Estimates for ideal, clean interfaces

With ML-predicted r2SCAN+rVV10, we obtain for MgPd (111) (Pm$\bar{3}$m) on a Zr (0001) (P6$_3$/mmc) substrate a work of separation of 3.35 J m⁻².
With ML-predicted r2SCAN+rVV10, we obtain for Ta$_2$C (01$\bar{1}$1) (P$\bar{3}$m1) on a LaS (100) (Fm$\bar{3}$m) substrate a work of separation of 1.74 J m⁻².
Calculations on CdGeAs$_2$ (100) (I$\bar{4}$2d) on a MgGeAs$_2$ (100) (I$\bar{4}$2d) substrate with ML-predicted r2SCAN+rVV10 yield a work of separation of 1.08 J m⁻².
Calculations on ZrN (100) (Fm$\bar{3}$m) on a MgSe (100) (Fm$\bar{3}$m) substrate with ML-predicted r2SCAN+rVV10 (remark: this method failed a lab check: work of separation) yield a work of separation of 0.82 J m⁻².
Calculations on Fd-3m Ti2C(100) on Pm-3m ThRh3(100) with ML-predicted r2SCAN+rVV10 yield a work of separation of 5.77 J m⁻².
With ML-predicted r2SCAN+rVV10, we obtain for ZrRh$_3$ (110) (Pm$\bar{3}$m) on a Cu$_3$Ge (001) (Pmmn) substrate a work of separation of 3.53 J m⁻².
Calculations on NbIr (110) (P4/mmm) on an YCuS$_2$ (100) (Pnma) substrate with ML-predicted r2SCAN+rVV10 (remark: this method failed a lab check: work of separation) yield a work of separation of 2.01 J m⁻².
With ML-predicted r2SCAN+rVV10, we obtain for La$_2$SiO$_5$ (010) (P2$_1$/c) on a KO (010) (Cmce) substrate a work of separation of 0.8 J m⁻².
Calculations on ScSi (010) (Cmcm) on a ZnGeAs$_2$ (110) (I$\bar{4}$2d) substrate with ML-predicted r2SCAN+rVV10 (remark: this method failed a lab check: work of separation) yield a work of separation of 1.62 J m⁻².
With ML-predicted r2SCAN+rVV10, we obtain for Ce (111) bonded to Al-terminated Ti$_3$AlC$_2$ (0001) (remark: this method has passed no lab check, and failed one on pairs that react) a work of separation of 2.69 J m⁻².
Calculations on P63/mmc WSe2(0001) on R-3 CrI3(0001) with ML-predicted r2SCAN+rVV10 yield a work of separation of 0.25 J m⁻².
Calculations on Fm-3m NiSi2(110) on Pm-3m Cu3Au(110) with ML-predicted r2SCAN+rVV10 yield a work of separation of 2.88 J m⁻².
Calculations on I4/mmm La2BiO2(101) on Cmcm BaZnOS(011) with ML-predicted r2SCAN+rVV10 (remark: this method failed a lab check: work of separation) yield a work of separation of 1.16 J m⁻².
Calculations on CsPbBr$_3$ (110) (Pm$\bar{3}$m) on a PbS (100) (Fm$\bar{3}$m) substrate with ML-predicted r2SCAN+rVV10 yield a work of separation of 0.22 J m⁻².
With ML-predicted r2SCAN+rVV10, we obtain for Cmcm SrSn(001) on R-3c Ni3C(01-12) a work of separation of 2.48 J m⁻².
Calculations on P63/mmc NiSb(10-11) on Fm-3m Cu(100) with ML-predicted r2SCAN+rVV10 yield a work of separation of 2.53 J m⁻².